# Values estimated by a neural network (not calculations)

We ran ML-r2SCAN on VW₃Mo₂ (Cmmm) and found that its minimum plasma energy ħω_p is 6.57 eV.
When MgIn32Ag16Pd7Pt8 (P1) is calculated with ML-r2SCAN, the minimum plasma energy ħω_p is 3.77 eV.
We ran ML-r2SCAN on SrMg₂Au₂ (I4/mmm) and found that its minimum plasma energy ħω_p is 5.19 eV.
When Fe₃Ni₁₃ (Amm2) is calculated with ML-r2SCAN, the minimum plasma energy ħω_p is 5.66 eV.
When PtGa₄Ta₅ (P4/mmm) is calculated with ML-r2SCAN, the minimum plasma energy ħω_p is 2.60 eV.
We ran ML-r²SCAN+U on SrTaTi₂Pb₃O₉ (P2/m) and found that its minimum plasma energy ħω_p is 0.50 eV.
We ran ML-r2SCAN on NbTiSi₂ (Amm2) and found that its minimum plasma energy ħω_p is 3.65 eV.
When Pd₄Cu₂Ga₃ (P-3m1) is calculated with ML-r2SCAN, the minimum plasma energy ħω_p is 5.41 eV.
When RuNiAu (C2/m) is calculated with ML-r2SCAN, the minimum plasma energy ħω_p is 3.43 eV.
We ran ML-r2SCAN on Ti₄NbCN₄ (P6₃mc) and found that its minimum plasma energy ħω_p is 4.14 eV.
When Hf₂Ga₃Al (P6₃/mmc) is calculated with ML-r2SCAN, the minimum plasma energy ħω_p is 2.67 eV.
When Y4PSe2 (C2/m) is calculated with ML-r2SCAN, the minimum plasma energy ħω_p is 1.92 eV.
When TaCuAu (Pmmm) is calculated with ML-r2SCAN, the minimum plasma energy ħω_p is 3.37 eV.
When ZrGa₅Ge₆ (P1) is calculated with ML-r2SCAN, the minimum plasma energy ħω_p is 2.07 eV.
When Pd₃NbZn (C2/m) is calculated with ML-r2SCAN, the minimum plasma energy ħω_p is 2.87 eV.
We ran ML-r2SCAN on Sr₂Li₂ZnSiOsAu (R3m) and found that its minimum plasma energy ħω_p is 1.86 eV.
When Ni6SnBi (P4/mmm) is calculated with ML-r2SCAN, the minimum plasma energy ħω_p is 2.82 eV.
We ran ML-r2SCAN on LuSc₆NiAgRu₃ (P-42m) and found that its minimum plasma energy ħω_p is 3.48 eV.
When PuNi2Si2 (I4/mmm) is calculated with ML-r2SCAN, the minimum plasma energy ħω_p is 2.69 eV.
We ran ML-r2SCAN on Mg8TaSi2PdPt4 (P-6m2) and found that its minimum plasma energy ħω_p is 1.74 eV.
When LaMgCoSnRh (P4/mmm) is calculated with ML-r2SCAN, the minimum plasma energy ħω_p is 2.38 eV.
We ran ML-r2SCAN on LaPdSe (P4/nmm) and found that its minimum plasma energy ħω_p is 1.52 eV.
When Al4FeNi3Ag4Pt (P21/m) is calculated with ML-r2SCAN, the minimum plasma energy ħω_p is 3.55 eV.
When Ta6V2Cu4Si9Ge3 (P1) is calculated with ML-r2SCAN, the minimum plasma energy ħω_p is 1.84 eV.